compound  symmetry  system  functional  remark  result
ReSi/AlGaN<sub>2</sub>(0001) stack  -  -  ML-r2SCAN with HSE06 band edges  this method failed a lab check  electron barrier 1.15 eV
Ti<sub>2</sub>RbCs<sub>5</sub>O<sub>7</sub>  P2<sub>1</sub>, no. 4  -  ML-HSE06 hybrid DFT  -  predicted band gap 4.82 eV
bilayer MnS2  -  -  ML-r2SCAN+rVV10  this method failed a lab check  work of separation 0.301 J/m²
Ta<sub>2</sub>AlC(0001)/Ho<sub>2</sub>O<sub>2</sub>Se(01-11) interface  -  -  ML-r2SCAN+rVV10 with HSE06 band edges  this method failed a lab check; 4f levels left out  electron barrier 0.69 eV
ZnAg<sub>2</sub>SiSe<sub>3</sub>O  Cm, no. 8  -  ML-r2SCAN meta-GGA  -  mean lattice thermal conductivity with one isotope of each element at 300 K by the Boltzmann equation in r2SCAN 0.62 W/(m K)
melt-quenched amorphous Hf<sub>30.2</sub>Mg<sub>5.4</sub>Zr<sub>3.1</sub>O<sub>39.8</sub>N<sub>21.4</sub>  -  -  ML-r2SCAN+rVV10  a learned potential made the glass  density 8.92 g/cm³
melt-quenched amorphous Si<sub>22.4</sub>Al<sub>8.3</sub>Mg<sub>2.9</sub>Sc<sub>2.5</sub>O<sub>63.9</sub>  -  -  an ML model of a learned potential  -  density 2.44 g/cm³
Nb2VW8  C2/m  W and Nb on each other's sites, charge: 0  ML-r2SCAN+rVV10  -  energy to exchange two nearby atoms -0.05 eV
amorphous SiO<sub>2</sub>/HfO<sub>2</sub> stack with an oxide layer whose cations are 50% europium and 50% samarium  -  -  ML-r2SCAN meta-GGA  a learned potential made the glass; this method failed a lab check; the HfO2 is largely crystalline  threshold shift -0.466 V
TiMnCu4Hg4  I4/mmm  -  ML-r2SCAN meta-GGA  -  shear modulus 23.0 GPa
SnIr<sub>2</sub>Nb<sub>2</sub>Si  Pm, no. 6  -  ML-HSE06 hybrid DFT  -  predicted band gap 1.15 eV
Rh-doped Ti at 850 K  -  -  ML-r2SCAN meta-GGA  -  free energy of segregation to grain boundaries -0.51 eV
amorphous Ta88Sr12 oxide  -  -  ML-r2SCAN+rVV10  a learned potential made the glass  Young's modulus 85 GPa
CdLiCl<sub>3</sub>  C2/m, no. 12  Cd-on-Li antisite defect  ML-r2SCAN+rVV10 with HSE06 band edges  further charges may be stable  transition level above valence band (0/-1) 4.51 eV
Pb<sub>3</sub>Pd<sub>5</sub> (001) surface  Pmma, no. 51  -  ML-r2SCAN meta-GGA  -  surface energy 0.79 J/m2
BaS<sub>2</sub> (310) surface  Pnnm, no. 58  from the bulk band edges  ML-HSE06 hybrid DFT  -  ionization energy 4.72 eV
Bi<sub>2</sub>Se<sub>3</sub> monolayer in contact with VS<sub>2</sub>  -  -  ML-r2SCAN+rVV10  -  unrelaxed work of separation 0.27 J/m²
largely disordered Tl<sub>3</sub>Ir/amorphous ZrO<sub>2</sub> interface, with 7 interfacial O atoms per nm²  -  -  ML-r2SCAN meta-GGA  a learned potential made the glass  unrelaxed work of separation 2.22 J/m²
Tm3Cr9N7  P31m  -  ML-HSE06 hybrid DFT  4f levels left out  predicted band gap 0.00 eV
SnGa<sub>6</sub>Cs<sub>12</sub>  Im-3, no. 204  -  ML-r2SCAN meta-GGA  -  shear modulus 4.69 GPa
AuSc<sub>3</sub>C (101) surface  Imma, no. 74  -  ML-RPBE  -  adsorption energy of O by RPBE -3.02 eV
In<sub>0.625</sub>Al<sub>0.375</sub>As<sub>0.5625</sub>Sb<sub>0.4375</sub>/GaSb heterostructure (substrate: InAs(001))  -  -  ML-HSE06 + SOC  this method failed a lab check  electron barrier from the first layer into the second 0.25 eV
W<sub>5</sub>GaAl<sub>3</sub> (10-11) surface  P3m1, no. 156  -  ML-r2SCAN meta-GGA  -  surface energy 2.32 J/m2
InZnAgTe<sub>3</sub> (501) surface  C222<sub>1</sub>, no. 20  -  ML-r2SCAN+rVV10  -  ionization energy 5.34 eV